Machine-learning estimates, not calculations

We ran estimated r2SCAN+rVV10 on the tetragonal Co2B(101)/cubic Ag2O(110) interface (remark: this method failed a lab check: work of separation) and found that its work of separation is 2.5 J/m².
When the cubic V3Si(100)/cubic FeRh(110) interface is calculated with estimated r2SCAN+rVV10, the work of separation is 4.1 J/m².
We ran estimated r2SCAN+rVV10 on the cubic TmAu(110)/fcc Co(111) interface and found that its work of separation is 3.3 J/m².
When the cubic KNiF3(100)/orthorhombic CaCl2(010) interface is calculated with estimated r2SCAN+rVV10, the work of separation is 0.6 J/m².
When Im-3m Nb(110) on Fm-3m RbCl(110) is calculated with estimated r2SCAN+rVV10 (remark: this method failed a lab check: work of separation), the work of separation is 0.5 J/m².
When Pm-3m Ti3InN(100) on P63/mmc Tl(0001) is calculated with estimated r2SCAN+rVV10, the work of separation is 1.6 J/m².
When the orthorhombic CaAg(010)/anti-ThCr2Si2-type La2BiO2(101) interface is calculated with estimated r2SCAN+rVV10, the work of separation is 1.4 J/m².
We ran estimated r2SCAN+rVV10 on the hexagonal ZrB2(10-11)/cubic Dy2O3(110) interface (remark: this method failed a lab check: work of separation) and found that its work of separation is 1.8 J/m².